Machine-learning estimates, not calculations

| compound | case | method | remark | result |
|---|---|---|---|---|
| crystalline InGaZnO4, with Ga and Zn ordered in rows | 1NN complex of one Fe atom in an interstitial position with the B_In substitutional defect | estimated HSE06 | shallow levels aren't counted | +3/+2 charge-state transition energy above the VBM 0.93 eV |
| rutile GeO2 | complex of an In atom occupying a Ge site and substitutional P on the O sublattice | surrogate HSE06 | shallow levels aren't counted | position of the +6/+4 level above the VBM 0.29 eV |